Rough figures, taken from calculations and perturbed at random

Task: estimate the approximate HSE06 hybrid DFT result for H in an interstitial position paired with Si replacing Al in θ-Al2O3 (No. 12).
Answer: binding energy (positive if they attract) (Fermi level at the conduction band's bottom) 0.45 eV

Task: estimate the approximate HSE06 hybrid DFT result for N replacing O in HfO2 (No. 29).
Answer: transition level below conduction band (0/-1) 4.54 eV

Q: What does approximate HSE06 hybrid DFT give for interstitial F next to interstitial H in bixbyite In2O3 (Ia-3) (remark: F_i can rearrange into a lower defect)?
A: The binding energy (positive if they attract) (between neutral defects) is 3.11 eV.

Q: What does approximate HSE06 hybrid DFT give for Sr replacing Zr paired with Si replacing Zr in monoclinic ZrO2 (remark: the host may rearrange around Si_Zr–Sr_Zr(0))?
A: The transition level above valence band (0/-2) is 1.55 eV.

Q: What does approximate HSE06 hybrid DFT give for Al on Zn's site next to interstitial H in InGaZnO4 (P2/m) (an ordered alloy) (remark: at or just beyond a band edge in HSE06)?
A: The transition level above valence band (+2/0) is 3.31 eV.

Task: estimate the approximate HSE06 hybrid DFT result for a Si-on-C antisite paired with F replacing C in 4H-SiC.
Answer: binding energy (positive if they attract) (F_C(+1) + Si_C(0) → F_C–Si_C(+1)) 1.62 eV

Q: What does approximate HSE06 hybrid DFT give for C on Si's site next to interstitial K in alpha-quartz SiO2 (P3221)?
A: The binding energy (positive if they attract) (Fermi level at the valence band's top) is 0.34 eV.

Task: estimate the approximate HSE06 hybrid DFT result for H in an interstitial position paired with F replacing O in HfZrO4 (No. 7) (alloy with ordered site occupancy).
Answer: binding energy (positive if they attract) (F_O(-1) + H_i(-1) → F_O–H_i(-2)) 0.39 eV

Task: estimate the approximate HSE06 hybrid DFT result for Fe replacing Ga paired with C replacing O in β-Ga2O3.
Answer: transition level above valence band (+3/+1) 2.2 eV

Task: estimate the approximate HSE06 hybrid DFT result for a F monovacancy paired with a Ca monovacancy in fluorite CaF2 (remark: the host may rearrange around v_Ca–v_F(+1); the host may rearrange around v_Ca(0)).
Answer: binding energy (positive if they attract) (v_Ca(0) + v_F(+1) → v_Ca–v_F(+1)) 0.98 eV